Zr(CO₃)₂ (Pa3̄) by ML-r2SCAN+rVV10 (remark: without LO-TO splitting) → highest phonon wavenumber at q = 0 (without LO–TO splitting) 1606 cm^-1